# Predictions of a model fitted to DFT for materials that may not exist (not calculations)

- Sc₃CCl₃ in P3̄1m, #162: ML-r2SCAN bulk elastic modulus 35.8 GPa
- Ca2TeSe in R-3m: ML-r2SCAN+rVV10 bulk elastic modulus 46.9 GPa